Task: estimate the ML-r2SCAN+rVV10 result for a Rh (111)/NiSi (111) stack (remark: this method failed a lab check).
Answer: angle of contact 47 °